| formula | space group | system | functional | remark | result |
|---|---|---|---|---|---|
| Zn2(O2)F4 | Cm | - | ML-r²SCAN+rVV10 | - | estimated band gap 2.4 eV |
| Ca2Ga3Si5 | Ibam | paired Ga-on-Si and Si-on-Ga antisites, charge: 0 | ML-DFT-r2SCAN | - | energy to exchange two nearby atoms 0.0 eV |
| Lu10Mg3PbO4(02-21) surface | P-3m1 | - | ML-DFT-r2SCAN | - | work function 3.3 eV |
| SnRe2O6 | P-31m | - | ML-DFT-r2SCAN | - | bulk modulus 243 GPa |
| La5AgGa4 | P4/mmm | - | ML-DFT-r2SCAN | - | plasma frequency 3.0 eV |
| Sc11Al9Pd7Rh6 | P-3m1 | - | ML-DFT-r2SCAN | - | estimated band gap 0.0 eV |
| film of fcc Ag (110) on cubic YIr2 (110) | - | - | ML-r²SCAN+rVV10 | this method failed a lab check | work of separation 3.0 J/m² |
| Pr2MoC2 | P42/mnm | - | ML-DFT-r2SCAN | - | resistivity at 300 K 113 μΩ cm |
| CdMnCl6 | R-3m | - | ML-DFT-HSE06 | - | estimated band gap 2.0 eV |
| MnTiO3 | Pnma | - | ML-DFT-r2SCAN | - | electronic permittivity by r2SCAN 6.7 |
| Ti5O3 | P63/mcm | - | ML-DFT-r2SCAN | - | resistivity at 300 K 84 μΩ cm |
| L21 Co2TaAl | - | - | ML-DFT-r2SCAN | - | estimated band gap 0.0 eV |